Values estimated by a neural network for known or invented materials (not calculations).

Formula & Functional & Remark & Formation energy [eV/atom] \\
\hline
amorphous Y41Si40Mg19 oxide & ML-DFT-r2SCAN & a learned potential made the glass & -3.3 \\
(SiO₂)₀.₉₁₉(Nb₂O₅)₀.₀₈₁ glass & ML-DFT-r2SCAN & a learned potential made the glass & -2.9 \\
Ge₀.₉₇Ta₀.₀₃O₁.₃₄₃N₀.₄₄₈ glass & ML-DFT-r2SCAN & a learned potential made the glass & -1.7 \\
amorphous Ge14Se16Te70 & ML-r²SCAN+D3 & a learned potential made the glass & 0.1 \\
amorphous Si85Al9Ti6 oxide & ML-DFT-r2SCAN & a learned potential made the glass & -2.9 \\
(Al₂O₃)₀.₆₆₇(SiO₂)₀.₃₃₃ glass & ML-DFT-r2SCAN & a learned potential made the glass & -3.1 \\
Si₀.₇₉Al₀.₂₁O₁.₇₂₉N₀.₁₁ glass & ML-DFT-r2SCAN & a learned potential made the glass & -2.8 \\
TeO₁.₃₈₁N₀.₄₁₃ glass & ML-DFT-r2SCAN & a learned potential made the glass & -1.2 \\
amorphous Ge34Si15Se51 & ML-r²SCAN+D3 & a learned potential made the glass & -0.2 \\
(SiO₂)₀.₅₆₆(MgO)₀.₂₇₇(Y₂O₃)₀.₀₈₇(Ta₂O₅)₀.₀₆₉ glass & ML-DFT-r2SCAN & a learned potential made the glass & -3.1 \\
amorphous Si86Ta10Ti4 oxide & ML-DFT-r2SCAN & a learned potential made the glass & -2.9 \\
amorphous Ta40Al34Si26 oxide & ML-DFT-r2SCAN & a learned potential made the glass & -3.0 \\
Si₀.₇₉Y₀.₁₃La₀.₀₈O₁.₁₇₅N₀.₄₈ glass & ML-DFT-r2SCAN & a learned potential made the glass & -2.5 \\
Ga₂₅Se₄₂S₃₃ glass & ML-r²SCAN+D3 & a learned potential made the glass & -0.3 \\
Ga₉Sb₁₂Se₃₄S₄₅ glass & ML-r²SCAN+D3 & a learned potential made the glass & -0.1 \\
amorphous Ge28Si26Se46 & ML-r²SCAN+D3 & a learned potential made the glass & -0.1 \\